Machine-learning estimates, not calculations

crystal  space group  case  theory  remark  result
m-ZrO<sub>2</sub>  -  nearest-neighbor La<sub>Zr</sub>–Te<sub>O</sub> pair  surrogate HSE06  shallow levels aren't counted  (+6/+5) transition level above the valence band 0.05 eV
alpha-Al<sub>2</sub>O<sub>3</sub>  -  nearest-neighbor S<sub>O</sub>–V<sub>Al</sub> pair  estimated HSE06  -  association energy (isolated defects minus complex) for (S<sub>O</sub>–V<sub>Al</sub>)[+4] formed from S<sub>O</sub>[+2] + V<sub>Al</sub>[+2] 6.74 eV
orthorhombic HfO<sub>2</sub>  No. 29  nearest-neighbor N<sub>O</sub>–Sc<sub>Hf</sub> pair  ML-predicted HSE06  -  association energy (isolated defects minus complex) for Fermi level at the host's own trapped hole's level 0.59 eV
4H-SiC  -  nearest-neighbor As<sub>C</sub>–Ti<sub>C</sub> pair  estimated HSE06  -  association energy (isolated defects minus complex) for (As<sub>C</sub>–Ti<sub>C</sub>)[0] formed from As<sub>C</sub>[+1] + Ti<sub>C</sub>[-1] 0.43 eV